ML-r2SCAN+rVV10 gives non-crystalline Sn0.51Ga0.26Zn0.23O1.64 (remark: a learned potential made the glass) a mean number of nearest neighbours around a cation of 5.25.
ML-r2SCAN+rVV10 predicts that amorphous Ti89Hf11 oxide (remark: a learned potential made the glass) has a mean number of nearest neighbours around a cation of 5.78.
ML-r2SCAN+rVV10 predicts that amorphous Mo37Nb22Ni22Ta19 oxide (remark: a learned potential made the glass) has a mean number of nearest neighbours around a cation of 5.25.
ML-r2SCAN+rVV10 gives amorphous Si45Al37Y18 oxynitride with 18% N (remark: a learned potential made the glass) a mean number of nearest neighbours around a cation of 4.57.